ML estimates for materials that may not exist:

Compound & Symmetry & Functional & Shear modulus [GPa] \\
\hline
C$_{16}$H$_{19}$N$_2$Sb & P-1 & ML-r²SCAN+rVV10 & 4.79 \\
YGe$_3$N$_3$ & P6$_3$22 & ML-r2SCAN meta-GGA & 57 \\